ML-DFT (r2SCAN) predicts that Ag1 Ho1 Sn1 (space group P6̄2m, hexagonal) has a resistivity at 300 K of 42.4 μΩ cm. ML-DFT (r2SCAN) predicts that the (100) Hf1 Rb2 Te3 surface (space group P1̄, triclinic) has a surface energy of 0.15 J/m2. ML-r²SCAN+U predicts that Cs2 O12 W3 Zn2 (space group C2/c, monoclinic) has a formation energy of -2.17 eV/atom. ML-r²SCAN+rVV10 with HSE06 band edges gives a film of rhombohedral Y₂C(0001) on hexagonal WSe₂(0001) (remark: this method failed a lab check) an electron barrier of 0.54 eV. an ML model of a dielectric-dependent hybrid with spin–orbit coupling gives the interface of KTa₀.₇₅Nb₀.₂₅O₃ with SrZrO₃, pseudomorphic on LSAT(001) (remark: this method failed a lab check) an electron barrier from the first layer into the second of 2.19 eV. ML-DFT (r2SCAN) predicts that the (312̄) C5 Sc4 Ta1 surface (space group C2/m, monoclinic) has a work function of 4.19 eV. ML-DFT (r2SCAN) predicts that B2 Ca2 O5 (space group P2₁/c, monoclinic) has a predicted band gap of 5.42 eV. ML-hybrid DFT (HSE06) predicts that amorphous Si82Y10Al8 oxynitride with 7% N (remark: a learned potential made the glass) has a predicted gap with tail states of 5.24 eV.